Estimated by a model fitted to DFT

| formula | theory | remark | result |
|---|---|---|---|
| Fm-3m TbAs(100) on Fm-3m LaSb(100) | ML-r2SCAN+rVV10 | - | work of separation per unit area 0.94 J/m² |
| film of InTe(100) on YRh2(100) | ML-r2SCAN+rVV10 | - | work of separation per unit area 2.28 J/m² |
| film of Pd4Se(100) on K3AuO(110) | ML-r2SCAN+rVV10 | this method failed a lab check: work of separation | work of separation per unit area 1.01 J/m² |
| P6/mmm TaB2(10-11) on P63/mcm Y5Ge3(10-10) | ML-r2SCAN+rVV10 | - | work of separation per unit area 3.07 J/m² |
| film of ZnGa2Te4(100) on MgSiAs2(101) | ML-r2SCAN+rVV10 | - | work of separation per unit area 0.54 J/m² |
| film of Cu6Sn5(100) on SrTe(100) | ML-r2SCAN+rVV10 | this method failed a lab check: work of separation | work of separation per unit area 0.66 J/m² |
| Cmcm CrB(111) on P-3m1 SrZn2As2(10-11) | ML-r2SCAN+rVV10 | this method failed a lab check: work of separation | work of separation per unit area 1.58 J/m² |
| film of KHoS2(0001) on AlAs(111)A | ML-r2SCAN+rVV10 | - | work of separation per unit area 0.34 J/m² |
| film of SiO2(110) (I-42d) on BeSe(110) | ML-r2SCAN+rVV10 | - | work of separation per unit area 1.62 J/m² |
| film of LaS(100) on SrNb4O6(001) | ML-r2SCAN+rVV10 | - | work of separation per unit area 2.08 J/m² |
| Ba(110)–Ta2Si(101) interface | ML-r2SCAN+rVV10 | this method has passed no lab check, and failed one on pairs that react | interface separation energy 1.73 J/m² |
| R3m GeTe(11-20) on R-3m MgCN2(11-20) | ML-r2SCAN+rVV10 | - | work of separation per unit area 0.63 J/m² |